Surrogate-model predictions:

ML-r2SCAN run on SnMoPd2 (space group P4/mmm) finished: ρ_0λ product = 11 ×10⁻¹⁶ Ω m²
ML-r2SCAN run on Na5La5Si4N12 (space group P-4b2) finished: C66 = 59 GPa
ML-r²SCAN+rVV10 run on CaAgTeCl (space group R-3m) finished: electron DOS mass m_de = 0.4 m_e
ML-r2SCAN run on Cu6TaNbTe8 (space group P-4m2) finished: piezoelectric coefficient d_33 maximized over crystal orientation = 2 pC/N
ML-r2SCAN run on BaPtGe2 (space group R-3m) finished: absorption cross section per unit volume of a small sphere in water from 700 to 1350 nm = 7.3 μm²/μm³
ML-r2SCAN run on Hf4Ga2Te4S2O27 (space group P-1) finished: electron DOS mass m_de = 3 m_e
ML-r²SCAN+rVV10 run on Fm-3m NaF(100) on Ia-3 Gd2O3(110) finished: interface dipole Δ = -0.4 eV
ML-r2SCAN run on Y4Pt2In5 (space group P2/m) finished: atomic volume = 24 Å^3/atom